Approximate values: calculated results with some random noise added.

Approximate r2SCAN | the Al_C–Be_C pair in cubic diamond (C) | transition level above valence band (0/-1) | 0.92 eV
The transition level below conduction band (-3/-4) for the Si_Ge–v_Ge pair in rutile GeO2 (remark: Si_Ge–v_Ge(-4) may not be converged; Si_Ge–v_Ge can rearrange into a lower defect), according to approximate HSE06, is 1.95 eV.
According to approximate HSE06, the top of the highest hop in which the guest moves for migration of the C_O–v_O pair in wurtzite BeO (q = 0) equals about 1.55 eV.
With approximate r2SCAN, the solute-vacancy binding energy (positive if they attract) for migration of the Ge_Au–v_Au pair in fcc Au is about 0.12 eV.
The approximate HSE06 value of the metastable transition level below conduction band (0/-1) for the Sn_C–Sn_C pair in cubic C (Fd-3m, no. 227) (remark: Sn_C–Sn_C(0) may not be converged) is 0.4 eV.
For a P dopant on a C site next to a vanadium dopant on a Si site in 4H-SiC, we find the approximate HSE06 transition level below conduction band (+2/+1) to be 2.62 eV.
The approximate r2SCAN functional places the segregation energy per defect for the C-doped W Σ3(111) grain boundary (interstitial site 1) at -2.35 eV.
For the hole barrier from the first layer into the second for the Ge–GaAs0.375P0.4375Sb0.1875 heterointerface, coherently strained to (110)-oriented Ge, the approximate HSE06 + SOC value is 0.64 eV.
The approximate r²SCAN+rVV10 with HSE06 band edges number for the electron barrier of PtCoO2(0001) [R-3m] on a ScTaO4(110) [P2/c] substrate (remark: this method failed a lab check: a barrier's change between two metals on one substrate) is 2.3 eV.
